Machine-learning estimates for possibly hypothetical materials (not first-principles results):

ML-r2SCAN and r2SCAN+rVV10 run on Cd2B2Se4S (P-3m1) finished: static dielectric constant = 10.8